# A fitted model's guesses for materials that may not exist (not simulated directly)

Ru2Sn (space group Pnma); ML-r2SCAN, quasi-harmonic to first order; mean linear thermal expansion at 300 K by r2SCAN 9 10⁻⁶/K
AuNiIn2 (space group Cmcm); ML-DFT (r2SCAN); mean linear thermal expansion at 300 K 17 ppm/K
SrRu6B4 (space group P6/mmm); ML-r2SCAN, quasi-harmonic to first order; mean linear thermal expansion at 300 K by r2SCAN 7 10⁻⁶/K
Ti3NbN4 (space group Pm-3m); ML-DFT (r2SCAN); mean linear thermal expansion at 300 K 8 ppm/K